Predictions of a model fitted to DFT for materials that may not exist.

We ran ML-DFT (r2SCAN) on Si(110) contacted by BePd, with interfacial Er and found that its interface energy is 0.15 J/m².
When Re3Ir on an a-Al2O3 substrate is calculated with ML-DFT (r2SCAN) (remark: a learned potential made the glass; this method failed a lab check), the effective work function is 4.50 eV.
When magnesium-site aluminum in Mg3HgSe4 [#215] is calculated with an ML model of the study of a defect (r²SCAN+rVV10, against HSE06's band edges) (remark: further charges may be stable), the defect's formation energy in mid-gap, under the growth that favours it is -0.30 eV.
When Hf2ZrRu3 [#65] is calculated with ML-DFT (r2SCAN), the estimated band gap is 0.00 eV.
When arsenic-site carbon in CdIn2GeAs4 [#121] is calculated with ML-r²SCAN+rVV10 with HSE06 band edges (remark: further charges may be stable), the transition level above valence band (0/-1) is 0.00 eV.
We ran ML-r²SCAN+rVV10 on antiperovskite Ti3AlC(100) deposited on TaN(10-10) (P-6m2) (remark: this method failed a lab check) and found that its work of separation is 3.72 J/m².
We ran ML-r²SCANh on CuAs10 [#2] and found that its electronic permittivity is 11.0.
When amorphous Ge14Si86 is calculated with ML-r²SCAN+rVV10 (remark: a learned potential made the glass), the density is 3.88 g/cm³.
When the a-Nb0.6Hf0.4O1.67N0.42/InGaAs2 heterojunction is calculated with ML-r²SCAN with hybrid band edges (remark: a learned potential made the glass; this method failed a lab check), the electron barrier is 1.31 eV.
When the copper vacancy in BeCu2O3 [#44] (in the growth environment that most promotes this defect) is calculated with ML-r²SCAN with HSE06 band edges (remark: further charges may be stable), the formation energy with Fermi level in mid gap is 1.11 eV.
We ran ML-r²SCAN+rVV10 with HSE06 band edges on trigonal CaMg2As2(0001) contacted by cubic VH2(110) (remark: this method failed a lab check) and found that its electron barrier is 0.85 eV.
We ran ML-r²SCAN+rVV10 with HSE06 band edges on triclinic In4Sn3O12(001) contacted by orthorhombic SrSn(010) (remark: this method failed a lab check) and found that its electron barrier is -0.58 eV.